Estimated by a model fitted to DFT

## P-62m SrP(10-10) on P4/nmm LaSF(101)
estimated r2SCAN+rVV10 results
work of separation W_sep: 1.4 J/m2

## Ba (110)/Si-terminated W5Si3-type W5Si3 (110) interface
estimated r2SCAN+rVV10 results
remark: this method has passed no lab check, and failed one on pairs that react
work of separation W_sep: 1.9 J/m2

## film of Au (111) [Fm-3m] on AlF3 (0001) [R-3c]
estimated r2SCAN+rVV10 results
remark: this method failed a lab check: work of separation
work of separation W_sep: 0.3 J/m2

## I4/mmm Gd2BiO2(103) on P6/mmm ThIr5(10-10)
estimated r2SCAN+rVV10 results
work of separation W_sep: 2.3 J/m2

## film of TmIn3 (110) [Pm-3m] on ScGe (010) [Cmcm]
estimated r2SCAN+rVV10 results
work of separation W_sep: 1.6 J/m2

## film of HoMg (110) [Pm-3m] on MgO2H2 (0001) [P-3m1]
estimated r2SCAN+rVV10 results
remark: this method failed a lab check: work of separation
work of separation W_sep: 0.7 J/m2

## film of ZrGe2 (021) [Cmcm] on Cr3C2 (001) [Pnma]
estimated r2SCAN+rVV10 results
work of separation W_sep: 3.3 J/m2

## film of ZrH2 (101) [I4/mmm] on BaTiO3 (100) [P4mm]
estimated r2SCAN+rVV10 results
remark: this method failed a lab check: work of separation
work of separation W_sep: 1.7 J/m2

## film of CoSi (100) [P2_13] on CaHBr (001) [P4/nmm]
estimated r2SCAN+rVV10 results
remark: this method failed a lab check: work of separation
work of separation W_sep: 0.3 J/m2

## film of CoSi2 (111) [Fm-3m] on PdTe2 (0001) [P-3m1]
estimated r2SCAN+rVV10 results
work of separation W_sep: 1 J/m2

## film of CaTi2O4 (001) [Cmcm] on Ga2O3 (10-11) [R-3c]
estimated r2SCAN+rVV10 results
remark: this method failed a lab check: work of separation
work of separation W_sep: 2.2 J/m2

## film of Zr2Se (100) [Pnnm] on Bi2GeTe4 (0001) [R-3m]
estimated r2SCAN+rVV10 results
remark: this method failed a lab check: work of separation
work of separation W_sep: 1.3 J/m2